Zn in Ru at 500 K | ML-r²SCAN | grain boundary segregation free energy -0.5 eV
SrGeN2 (space group Cmce) | ML-r²SCAN | static dielectric constant 16
CaPd5P2 (011) (space group Immm) | ML-r²SCAN | electron work function 3.5 eV
chalcopyrite CuBTe2, H(i) center | an ML model of the study of a defect (r²SCAN, against HSE06's band edges) (remark: further charges may be stable) | defect formation energy for a midgap Fermi level, minimized over the allowed atomic chemical potentials 1.0 eV